Fm-3m HfC(100)/Fm-3m GeTe(110)
functional: ML-r2SCAN+rVV10
remark: this method failed a lab check
work of separation: 1.00 J/m²

Im-3m Nb(110) on Fm-3m KF(100)
functional: ML-r2SCAN+rVV10
remark: this method failed a lab check
work of separation: 0.41 J/m²

Pnma TiSi(110)/I4_1/amd ThSiO4(110), coincidence cell 3
functional: ML-r2SCAN+rVV10
remark: this method failed a lab check
work of separation: 1.22 J/m²

Fd-3m Ca2Ta2O7(100)/R-3m SnSb2Te4(0001)
functional: ML-r2SCAN+rVV10
remark: this method failed a lab check
work of separation: 0.34 J/m²